Surrogate-model predictions

- Si (#227), diffusion of interstitial W, diamond-cubic, 1+ charge state: ML-predicted HSE06 hybrid DFT migration barrier 1.9 eV
- GeO2 (#136), diffusion of interstitial Pd, rutile, neutral charge state: estimated r2SCAN meta-GGA migration barrier 0.37 eV
- O2Ti (#141), diffusion of interstitial Cl, anatase, 3+ charge state: estimated r2SCAN meta-GGA migration barrier 1.5 eV
- AlAs (#216), v_Al-mediated Nb_Al diffusion, zinc-blende, 1- charge state: ML-estimated HSE06 hybrid DFT migration barrier 2.06 eV
- ZnTe (F-43m), Ti migration by the vacancy mechanism, zinc-blende, on Zn's site, paired with a vacancy of Zn, charge -1: estimated r2SCAN meta-GGA migration barrier 1.47 eV
- Ga2O3 (C2/m), Re migration by the vacancy mechanism, β-phase, on Ga's site, paired with a vacancy of Ga, charge -2: estimated r2SCAN meta-GGA migration barrier 2.66 eV
- CdTe (#216), diffusion of interstitial Se, zinc-blende, 2+ charge state: ML-predicted r2SCAN meta-GGA migration barrier 0.68 eV
- Al5O12Y3 (#230), diffusion of interstitial C, garnet, 4+ charge state: estimated HSE06 hybrid DFT migration barrier 1.47 eV
- GaN (P63mc), P migration by the interstitial mechanism, wurtzite, charge +1: ML-predicted HSE06 hybrid DFT migration barrier 1.33 eV
- SeZn (#216), diffusion of interstitial Pt, zinc-blende, 1+ charge state: ML-estimated r2SCAN meta-GGA migration barrier 0.38 eV
- ZnS (F-43m), Be migration by the interstitial mechanism, zinc-blende, charge +2: surrogate r2SCAN meta-GGA migration barrier 0.85 eV
- CaF2 (#225), diffusion of interstitial Sc, fluorite-type, 3+ charge state: ML-r2SCAN meta-GGA migration barrier 2.51 eV
- CSi (#216), diffusion of interstitial Ti, 3C, 1+ charge state: estimated r2SCAN meta-GGA migration barrier 2.16 eV
- Al2O3 (#12), v_O-mediated Te_O diffusion, θ-phase, 2+ charge state: ML-predicted r2SCAN meta-GGA migration barrier 2.95 eV
- MgO (#225), v_Mg-mediated Nb_Mg diffusion, rock-salt, 1- charge state: ML-predicted r2SCAN meta-GGA migration barrier 3.06 eV
- InP (F-43m), Mn migration by the vacancy mechanism, zinc-blende, on In's site, paired with a vacancy of In, charge -2: surrogate HSE06 hybrid DFT migration barrier 1.9 eV